These calculated values have been blurred a little, so none is exact.

Approximate r2SCAN+rVV10 with HSE06 band edges predicts the conduction-band edge of GaSe above that of HfNBr for GaSe on HfNBr to be 0.97 eV.
As for In on Si's site next to interstitial Cu in diamond cubic Si (Fd-3m), the Eb (isolated defects minus complex) for neutral pair from neutral constituents with approximate HSE06 hybrid DFT comes out at about 0.9 eV.
At the approximate PBE0 level, the E(-/3+) - E_VBM for a Ta_{Hf}-C_{O} pair in o-hafnium dioxide (Pca21) is 3.28 eV.
The short answer is that the approximate r2SCAN meta-GGA free energy of grain boundary segregation for Mo alloyed with Sr (T = 800 K) is -2.23 eV.
Entry for Te substituting for Ge or Si at the Si/Si0.75Ge0.25(001) interface (1.66×10¹⁴ cm⁻²) (remark: the alloy is an ordered stand-in): approximate HSE06 hybrid DFT ΔE_seg (Si0.75Ge0.25 bulk → interface) = -0.03 eV.
[approximate r2SCAN meta-GGA] The energy of the substitutional solute in the first atomic layer on the Si side, relative to the primary interface site for Zn_Ge or Zn_Si at the Si0.5Ge0.5/Si(001) interface (1.69×10¹⁴ cm⁻²) (remark: the alloy is an ordered stand-in) is 0.25 eV.
System: Ar migration by the interstitial mechanism in Cu2O (Pn-3m, cuprite, charge 0); functional: approximate HSE06 hybrid DFT; E_mig for 3D diffusion: 0.29 eV.
Evaluating the valence-band edge of LaYO3 above that of C for the orthorhombic LaYO3(001)/cubic C(110) heterointerface with approximate r2SCAN+rVV10 with HSE06 band edges gives about -2.76 eV.
Within the approximate r2SCAN meta-GGA approximation, the diffusivity activation energy EA for V_{Ag}-mediated Ti_{Ag} diffusion in fcc elemental silver (Fm-3m) takes the value about 1.60 eV.
